Note: every value here is a machine-learned estimate of the named method's result; none was calculated or measured. Some random noise has been added.

Within the ML-predicted HSE approximation, the interstitial trapping energy (energy before capture minus energy after, neutral charge states throughout) for a vacancy with two Sb on neighbouring lattice sites in diamond cubic Si (Fd-3m) with a single B interstitial attached takes the value 5.9 eV.
ML-predicted r2SCAN+rVV10 | NiAl(110) in contact with rhenium diboride-type ReB2(11-20) across an interface containing C at 6.7 atoms per nm² (remark: this method has passed no lab check, and failed one on pairs that react) | relaxed separation work (lower of the values for leaving the impurity on the film or on the substrate) | about 3.4 J m-2
Method: ML-predicted HSE; property: binding energy (positive if they attract) (between neutral defects); structure: P on O's site next to Si on O's site in hexagonal La2O3 (P-3m1); value: 0.6 eV.
For the Nb–Zn complex (Nb_Ge–Zn_i) in zinc-blende SiGe (F-43m, an ordered alloy), the pairing energy (neutral defects, > 0 is attractive) expected from ML-predicted HSE is 1.5 eV.
For the binding energy (positive if they attract) (between neutral defects) of the Re-vacancy pair (Re_Ga–V_Sb) in gallium(III) antimonide, ML-predicted HSE yields 1.75 eV.
Going by ML-predicted r²SCAN, the work of separation for the Cd(0001)/B-ended CuAl2-type Ta2B(001) stack with a sheet density of 7.0e14 O atoms per cm² between the layers (remark: not checked against measurements) should be 0.6 J m-2.
In the ML-predicted HSE description of Hf on Mg's site next to Nb on Mg's site in MgO (Fm-3m), the association energy (neutral pair from neutral constituents, positive if bound) is 2.6 eV.
Within the ML-predicted r2SCAN+rVV10 approximation, the relaxed separation work for Bi(0001)/MnP-type NiSi(011) with C impurities at 9.1e14 cm⁻² between film and substrate (remark: this method has passed no lab check, and failed one on pairs that react) takes the value about 0.34 J m-2.
